Estimates from a network trained on simulations for possibly hypothetical materials.

Compound  Space group  Theory  Polaron effective mass m*_p (electron) [m_e]
Rb2LiGaF6  R-3m, #166  ML-r²SCAN  1.77
BeZnSn2As4  I-4, #82  ML-r²SCAN  0.079